Machine-learning estimates for materials that may not exist (not calculations).

Q: What does ML-r2SCAN meta-GGA give for YEu₁₄Br (No. 6)?
A: The predicted electronic band gap is 0.00 eV.

Task: estimate the ML-r2SCAN meta-GGA result for strontium monoaluminate (No. 173).
Answer: r2SCAN-BTE orientationally averaged lattice thermal conductivity at room temperature in the isotopically pure limit 1.59 W/m-K

Task: estimate the ML-r2SCANh result for CuAl₃TeS₄ (No. 1).
Answer: static dielectric constant κ 7.6

Task: estimate the ML-HSE06 hybrid DFT result for a Sn dopant on an In site in InBP₂ (No. 160) (remark: further charges may be stable).
Answer: charge-state transition level (+/0) referenced to the VBM 1.20 eV